Machine-learning estimates, not calculations

Hafnium-vacancy-assisted migration of hafnium-site iron in monoclinic hafnium oxide (charge state -3) was studied in ML-predicted DFT-r2SCAN, where its migration barrier equals 3.04 eV.